Within ML-r²SCAN+rVV10, rhombohedral Ga2O3(10-11) grown on cubic YPd3(100) (remark: this method failed a lab check) is found to have an interfacial work of separation of 2.59 J m⁻².

Within ML-r²SCAN+rVV10, hexagonal WSe2(0001) grown on β-Mn-type Mo3Al2C(100) (remark: this method failed a lab check) is found to have an interfacial work of separation of 1.05 J m⁻².

tetragonal CoPt(001) grown on cubic SrSe(100) was studied in ML-r²SCAN+rVV10 (remark: this method failed a lab check), where its interfacial work of separation equals 1.21 J m⁻².

Within ML-r²SCAN+rVV10, cubic ZnS(110) grown on cubic LaRu2(100), fit 2 (remark: this method failed a lab check) is found to have an interfacial work of separation of 1.99 J m⁻².

Pa-3 PdSb2(100) on Pm-3n V3Ge(100) was studied in ML-r²SCAN+rVV10 (remark: this method failed a lab check), where its interfacial work of separation equals 2.58 J m⁻².

rhombohedral LaAlO3(10-14) grown on orthorhombic Au2O3(010) was studied in ML-r²SCAN+rVV10 (remark: this method failed a lab check), where its interfacial work of separation equals 2.42 J m⁻².

Within ML-r²SCAN+rVV10, tetragonal Nb4N5(001) grown on tetragonal Tb2O2Te(101) (remark: this method failed a lab check) is found to have an interfacial work of separation of 1.23 J m⁻².

Within ML-r²SCAN+rVV10, tetragonal MnIr(112) grown on tetragonal Zr2Si(001) (remark: this method failed a lab check) is found to have an interfacial work of separation of 4.78 J m⁻².

Within ML-r²SCAN+rVV10, MgCu2-type YPt2(100) grown on hexagonal WSe2(0001) (remark: this method failed a lab check) is found to have an interfacial work of separation of 1.00 J m⁻².

monoclinic MoO2(10-1) grown on tetragonal Cu2ZnGeSe4(001) was studied in ML-r²SCAN+rVV10 (remark: this method failed a lab check), where its interfacial work of separation equals 0.46 J m⁻².

Within ML-r²SCAN+rVV10, rhombohedral NiTiO3(0001) grown on monoclinic Sr2Ru3O10(110) (remark: this method failed a lab check) is found to have an interfacial work of separation of 1.43 J m⁻².

Within ML-r²SCAN+rVV10, cubic InP(110) grown on α-BaCu2Se2(100) (remark: this method failed a lab check) is found to have an interfacial work of separation of 1.11 J m⁻².

Within ML-r²SCAN+rVV10, I4/mmm WSi2(110) on Fd-3m ZrW2(111), fit 2 (remark: this method failed a lab check) is found to have an interfacial work of separation of 5.28 J m⁻².

Within ML-r²SCAN+rVV10, hexagonal Hf3Al3C5(0001) grown on wurtzite-stannite Cu2HgSiS4(010) (remark: this method failed a lab check) is found to have an interfacial work of separation of 1.89 J m⁻².

Within ML-r²SCAN+rVV10, B1 KF(100) grown on tetragonal ZnF2(100), fit 2 (remark: this method failed a lab check) is found to have an interfacial work of separation of 0.28 J m⁻².

cubic ZrRu(100) grown on cubic AuZn(111) was studied in ML-r²SCAN+rVV10 (remark: this method failed a lab check), where its interfacial work of separation equals 3.82 J m⁻².

Within ML-r²SCAN+rVV10, monoclinic TiS3(001) grown on tetragonal SrO2(001) (remark: this method failed a lab check) is found to have an interfacial work of separation of 0.34 J m⁻².

Within ML-r²SCAN+rVV10, trigonal SnS2(0001) grown on cubic C(100) (remark: this method failed a lab check) is found to have an interfacial work of separation of 1.04 J m⁻².

Within ML-r²SCAN+rVV10, face-centered cubic Pd(100) grown on hexagonal MoS2(0001) (remark: this method failed a lab check) is found to have an interfacial work of separation of 1.52 J m⁻².

P-3m1 ThCu2P2(0001) on C2/c CaGa4O7(20-1) was studied in ML-r²SCAN+rVV10 (remark: this method failed a lab check), where its interfacial work of separation equals 1.11 J m⁻².

Within ML-r²SCAN+rVV10, Pnma PtGe(001) on P42/mnm MgSb2O6(001) (remark: this method failed a lab check) is found to have an interfacial work of separation of 2.10 J m⁻².

cubic SrF2(110) grown on PbFCl-type LaSF(001) was studied in ML-r²SCAN+rVV10 (remark: this method failed a lab check), where its interfacial work of separation equals 0.49 J m⁻².

Within ML-r²SCAN+rVV10, monoclinic ZrS3(001) grown on hexagonal CdS(11-20) (remark: this method failed a lab check) is found to have an interfacial work of separation of 0.28 J m⁻².

cubic LaP(100) grown on tetragonal FeGa3(001) was studied in ML-r²SCAN+rVV10 (remark: this method failed a lab check), where its interfacial work of separation equals 1.58 J m⁻².

orthorhombic ScGe(010) grown on CuAu-I-type MnPt(001) was studied in ML-r²SCAN+rVV10 (remark: this method failed a lab check), where its interfacial work of separation equals 3.30 J m⁻².

anti-K2NiF4-type Ca4Bi2O(001) grown on cubic BaSnO3(100) was studied in ML-r²SCAN+rVV10 (remark: this method failed a lab check), where its interfacial work of separation equals 1.60 J m⁻².

Within ML-r²SCAN+rVV10, Fm-3m KI(100) on P21/c LaVO4(001) (remark: this method failed a lab check) is found to have an interfacial work of separation of 0.42 J m⁻².

CrB-type NiB(111) grown on orthorhombic PbO(100) was studied in ML-r²SCAN+rVV10 (remark: this method failed a lab check), where its interfacial work of separation equals 0.67 J m⁻².

P-6m2 LiPd(0001) on Pm-3m LuMg(100) was studied in ML-r²SCAN+rVV10 (remark: this method failed a lab check), where its interfacial work of separation equals 3.86 J m⁻².

Within ML-r²SCAN+rVV10, P63/mmc V2AlC(0001) on F-43m BeS(110) (remark: this method failed a lab check) is found to have an interfacial work of separation of 2.23 J m⁻².

Within ML-r²SCAN+rVV10, body-centered cubic Li(110) grown on rhombohedral SrCN2(01-12) (remark: this method failed a lab check) is found to have an interfacial work of separation of 0.57 J m⁻².

Within ML-r²SCAN+rVV10, tetragonal Mo2N(101) grown on inverse perovskite K3AuO(110) (remark: this method failed a lab check) is found to have an interfacial work of separation of 1.92 J m⁻².